Machine-learning estimates, not calculations

surrogate r2SCAN+rVV10 predicts that ZnSiAs2(110) (I-42d) covered by CuBr(110) (F-43m) has an interfacial work of separation of 0.9 J m⁻².

surrogate r2SCAN+rVV10 predicts that Pd7Se4(110) (P21212) covered by NbB2(0001) (P6/mmm) has an interfacial work of separation of 4.05 J m⁻².

surrogate r2SCAN+rVV10 predicts that TaSi2(10-10) (P6422) covered by TmIn3(110) (Pm-3m) has an interfacial work of separation of 2.76 J m⁻².

surrogate r2SCAN+rVV10 gives LaRu2(110) (Fd-3m) covered by Ru2Si(001) (Pnma) an interfacial work of separation of 4.6 J m⁻².

surrogate r2SCAN+rVV10 gives ReB2(10−10) (rhenium diboride type) covered by K(110) (remark: this method has passed no lab check, and failed one on pairs that react) an interfacial work of separation of 1.58 J m⁻².

surrogate r2SCAN+rVV10 predicts that MoB2(01−12) (rhombohedral MoB2 type) covered by Ni(001) (remark: this method has passed no lab check, and failed one on pairs that react) has an interfacial work of separation of 4.28 J m⁻².

surrogate r2SCAN+rVV10 gives TiB(210) (FeB type) covered by Ce(111) (remark: this method has passed no lab check, and failed one on pairs that react) an interfacial work of separation of 3.03 J m⁻².

surrogate r2SCAN+rVV10 predicts that P63/mmc Os(10-10) on Pmmn Cu3Al(001) has an interfacial work of separation of 4.13 J m⁻².